Estimates from a network trained on simulations:

Q: What does ML-r²SCAN give for monoclinic ZnBa2Si2S7 in C2/c?
A: The clamped-ion permittivity ε_∞ computed with the r2SCAN functional is 4.56.

Task: estimate the ML-PBE0 result for tetragonal S12A7 (Sr12Al14O33) in I-4.
Answer: high-frequency dielectric constant 2.60